Neural-network predictions (not calculations):

According to ML-r2SCAN+rVV10 with HSE06 band edges, the cubic NiSi2 (110)/rhombohedral LaAlO3 (11-20) interface (remark: this method failed a lab check) has a hole injection barrier of 4.09 eV.

According to ML-r2SCAN+rVV10, Si20S39 (space group P1, #1) (T = 300 K) has a median lifetime of the phonons responsible for heat conduction of 15.4 ps.

At the ML-r2SCAN+rVV10 level, Y6P5 (yttrium phosphide) (space group C2/m, #12) shows a density of states at the Fermi level of 0.261 per eV per atom.

At the ML-r2SCAN level, SbTaO4 (space group I41md, #109) shows a max. piezo charge constant d (shear mode) of 40 pC/N.